Output of a DFT surrogate for known or invented materials (not simulated directly).

crystal, symmetry, case, functional, remark, result
Sr3Au4In2 intermetallic, C2/m, -, ML-r²SCAN, -, bulk modulus 51.3 GPa
interface between Sc(0001) and Pt2Si(112), -, -, ML-r²SCAN+rVV10, this method failed a lab check, work of separation 4.26 J/m²
Co8Ti7Na8GeO32, Cc, -, ML-r²SCAN, -, electronic permittivity by r2SCAN 5.10
SrSc2S4, Pnma, Mn on Sc's site, ML-HSE06, further charges may be stable, transition level above valence band (0/-1) 0.79 eV
In0.25Ga0.75As0.25Sb0.75/Hg0.1875Cd0.8125Se on InP(001), -, -, ML-HSE06 with spin–orbit coupling, this method failed a lab check, hole barrier from the first layer into the second 1.26 eV
Cu2CdIn intermetallic, Fm-3m, -, "ML-r²SCAN, quasi-harmonic to first order", -, mean linear thermal expansion at 300 K by r2SCAN 24.1 10⁻⁶/K
RbPt5Ge2 (rubidium platinum germanide), P4/mmm, -, ML-r²SCAN, -, shear modulus 27.3 GPa
TlBa2TaTe6, R-3, (20-25) surface, ML-r²SCAN, -, surface energy 0.22 J/m²
Mg3CuC4O12, C2, -, ML-HSE06, -, estimated band gap 3.66 eV
MnGe4Se5, I4, -, ML-HSE06, -, estimated band gap 1.05 eV
Fr4K2S3 (francium potassium sulfide), R-3, 300 K, ML-r²SCAN+rVV10, -, isotopically pure lattice thermal conductivity 0.55 W/(m K)
LiBiSe2 (lithium bismuth selenide), P41212, -, ML-r²SCAN+rVV10, without LO-TO splitting, highest zone-center phonon frequency 254 cm⁻¹